# Learned estimates of DFT results for materials that may not exist

1. BMo2Na6Os4Sb10 in P-1: ML-r²SCAN predicted band gap 0.0 eV
2. I41/amd Mo2N(001) on Pnma Sb2Se3(100): ML-r²SCAN+rVV10 with HSE06 band edges (remark: this method failed a lab check) n-type Schottky barrier 0.5 eV
3. amorphous B3C97 (2.369 g/cc): ML-r²SCAN+rVV10 (remark: a learned potential made the glass) energy of formation 0.6 eV per atom
4. AsGeTbW2 in I4mm: ML-r²SCAN shear modulus G 70 GPa
5. SrPtZn6 in P4/mmm: ML-r²SCAN K0 74 GPa
6. CsO12Zr6 in P-1: ML-HSE06 predicted band gap 0.5 eV
7. B16Ba3V5Zn2 in Cm: ML-r²SCAN K0 119 GPa
8. KLaS4Ti in P2_1/m: ML-r²SCAN+rVV10 hole effective mass mp* 1.2 mₑ